Estimates from a network trained on simulations for real and hypothetical materials (not first-principles results)

crystal & theory & electron injection barrier [eV] \\
\hline
Tl(0001)/NaCl(001) interface & ML-r2SCAN+rVV10 with HSE06 band edges & 2.48 \\
Pt(111)/MgSiN$_2$(100) interface & ML-r2SCAN+rVV10 with HSE06 band edges & 3.65 \\
Mo(110) on ZnF2(110) (rutile structure) & ML-r2SCAN+rVV10 with HSE06 band edges & 1.56 \\
CuAu(101)/SnO(001) interface & ML-r2SCAN+rVV10 with HSE06 band edges & -0.31 \\
Tl(0001)/tetragonal zirconia-structured HfO$_2$(001) interface & ML-r2SCAN+rVV10 with HSE06 band edges & 1.26 \\
Os(0001)/LaAlO$_3$(10−14) interface & ML-r2SCAN+rVV10 with HSE06 band edges & 1.89 \\
Y(0001) on NaTaO3(120) (orthorhombic perovskite structure) & ML-r2SCAN+rVV10 with HSE06 band edges & -0.11 \\
Ir(111)/Na$_2$O(111) interface & ML-r2SCAN+rVV10 with HSE06 band edges & 2.64 \\